Machine-learning estimates, not calculations

compound	theory	remark	work of separation [J/m^2]
ZrSe3(001) (P21/m)/KrF2(101) (I4/mmm)	ML-r2SCAN+rVV10	-	0.22
Fm-3m CoSi2(111) on Cmcm YGe3(010)	ML-r2SCAN+rVV10	-	2.59
ThN(100) (Fm-3m)/Pt6Si5(001) (P21/m)	ML-r2SCAN+rVV10	-	2.89
Gd2BiO2(001) (I4/mmm)/Cu(111) (Fm-3m)	ML-r2SCAN+rVV10	-	2.43
Ta2GaC(0001) (P63/mmc)/FeSn(0001) (P6/mmm)	ML-r2SCAN+rVV10	-	4.79
Mo3B2(100) (P4/mbm)/Sb(0001) (R-3m)	ML-r2SCAN+rVV10	-	2.5
Pnma NiSi(111) on I41/amd WB(001)	ML-r2SCAN+rVV10	-	3.6
SrNb2O6(010) (P21/c)/Ga2Se3(010) (Cc)	ML-r2SCAN+rVV10	-	0.56
Bi(01-12) (R-3m)/SrNb4O6(001) (P4/mmm)	ML-r2SCAN+rVV10	-	0.84
Fd-3m ZnAl2S4(110) on I-42d CuInSe2(110)	ML-r2SCAN+rVV10	-	0.48
TaRu(101) (P4/mmm)/Sb2S3(100) (Pnma)	ML-r2SCAN+rVV10	this method failed a lab check: work of separation	2.89
PdCoO2(01-15) (R-3m)/RuAl(110) (Pm-3m)	ML-r2SCAN+rVV10	-	3